Surrogate-model predictions

At the ML-r²SCAN+rVV10 level, a R3m NiS(11-20)/Pm-3m RuAl(100) junction shows an ideal work of separation of 3.72 J/m².
At the ML-r²SCAN+rVV10 level, a Fm-3m Co2MnSi(110)/Pnma GdScO3(001) junction (remark: this method failed a lab check: work of separation) shows an ideal work of separation of 1.85 J/m².
At the ML-r²SCAN+rVV10 level, a R-3 ZnGeO3(0001)/Fm-3m Ar(100) junction shows an ideal work of separation of 0.16 J/m².
According to ML-r²SCAN+rVV10, Fm-3m MgS(100) on Cmcm La3TaO7(001) has an ideal work of separation of 1.22 J/m².
At the ML-r²SCAN+rVV10 level, the interface between AgMg(110) and NiSi2(111) (remark: this method has passed no lab check, and failed one on pairs that react) shows an ideal work of separation of 2.08 J/m².
At the ML-r²SCAN+rVV10 level, an I4_1md NbP(001)/P-3m1 Mg3Sb2(0001) junction (remark: this method failed a lab check: work of separation) shows an ideal work of separation of 2.51 J/m².
According to ML-r²SCAN+rVV10, F-43m ZnTe(110) on P63/m Si3N4(11-20) has an ideal work of separation of 1.36 J/m².
At the ML-r²SCAN+rVV10 level, Co(0001) on Mo2N(001) (anti-anatase structure) (remark: this method has passed no lab check, and failed one on pairs that react) shows an ideal work of separation of 3.66 J/m².
At the ML-r²SCAN+rVV10 level, a Pm-3m HoRh(110)/P3_221 SiO2(01-11) junction (remark: this method failed a lab check: work of separation) shows an ideal work of separation of 2.58 J/m².
According to ML-r²SCAN+rVV10, Fm-3m Rh(110) on Pbcn AlTaO4(010) (remark: this method failed a lab check: work of separation) has an ideal work of separation of 1.45 J/m².
According to ML-r²SCAN+rVV10, an I-42d AgAlTe2(101)/F-43m BeTe(110) junction has an ideal work of separation of 0.22 J/m².
At the ML-r²SCAN+rVV10 level, a Pm-3m SrZrO3(100)/I-42d MgGeP2(001) junction shows an ideal work of separation of 1.48 J/m².
According to ML-r²SCAN+rVV10, Pm-3m VTc(110) on P63mc CuI(11-20) (remark: this method failed a lab check: work of separation) has an ideal work of separation of 1.53 J/m².
At the ML-r²SCAN+rVV10 level, a P4_2/n Nb3Si(110)/Fm-3m ScB12(110) junction shows an ideal work of separation of 5.57 J/m².
At the ML-r²SCAN+rVV10 level, Sr(001) on VSi2(11−21) (C40 structure) (remark: this method has passed no lab check, and failed one on pairs that react) shows an ideal work of separation of 1.58 J/m².
At the ML-r²SCAN+rVV10 level, P6/mmm TiB2(10-12) on Pbcn FeAl3Si2(100) shows an ideal work of separation of 3.36 J/m².
According to ML-r²SCAN+rVV10, the interface between Pb(001) and Ta2Si(112) (remark: this method has passed no lab check, and failed one on pairs that react) has an ideal work of separation of 1.79 J/m².
At the ML-r²SCAN+rVV10 level, a Fm-3m Fe3Al(100)/I4/mcm Hf2Si(211) junction shows an ideal work of separation of 3.85 J/m².
At the ML-r²SCAN+rVV10 level, the interface between Pd(001) and C-ended Ti3AlC(111) (remark: this method has passed no lab check, and failed one on pairs that react) shows an ideal work of separation of 4.54 J/m².
According to ML-r²SCAN+rVV10, a P-4m2 AlGaAs2(112) [zincblende (110)]/P2_13 RuSi(110) junction has an ideal work of separation of 2 J/m².
According to ML-r²SCAN+rVV10, a P6_3/mmc Ti2AlN(0001)/P3_121 GeO2(01-11) junction (remark: this method failed a lab check: work of separation) has an ideal work of separation of 4.9 J/m².
According to ML-r²SCAN+rVV10, a Fm-3m CaF2(110)/Pmc2_1 ScAlN2(110) [wurtzite (10-10)] junction has an ideal work of separation of 1.38 J/m².
According to ML-r²SCAN+rVV10, the interface between Ag(001) and Na2O(111) (remark: this method failed a lab check: a work of adhesion's change between two substrates) has an ideal work of separation of 0.54 J/m².
At the ML-r²SCAN+rVV10 level, a Cmcm CaTi2O4(001)/I4_1/amd Sn(100) junction shows an ideal work of separation of 1.43 J/m².
At the ML-r²SCAN+rVV10 level, an Im-3m Ra(110)/Pm-3m TbZn(100) junction shows an ideal work of separation of 1.33 J/m².
At the ML-r²SCAN+rVV10 level, a Fm-3m Fe3Si(111)/P6_3mc InN(10-10) junction (remark: this method failed a lab check: work of separation) shows an ideal work of separation of 3.41 J/m².
According to ML-r²SCAN+rVV10, a Pm-3m LaZn(100)/P-3m1 PtSe2(0001) junction has an ideal work of separation of 1.93 J/m².
At the ML-r²SCAN+rVV10 level, a Cc Cu2GeSe3(010)/Fm-3m Xe(110) junction shows an ideal work of separation of 0.17 J/m².
According to ML-r²SCAN+rVV10, a Pm-3m YPt3(110)/Pnma LaLuO3(100) junction (remark: this method failed a lab check: work of separation) has an ideal work of separation of 2.34 J/m².
According to ML-r²SCAN+rVV10, the interface between Cu(001) and BaO-ended BaTiO3(001) (remark: this method failed a lab check: a work of adhesion's change between two substrates) has an ideal work of separation of 0.68 J/m².
At the ML-r²SCAN+rVV10 level, a P-3m1 Ta2C(0001)/P6_3/mmc Ta2AlC(0001) junction shows an ideal work of separation of 6.93 J/m².
According to ML-r²SCAN+rVV10, a Fm-3m Cs2GeF6(110)/F-43m BN(110) junction has an ideal work of separation of 0.38 J/m².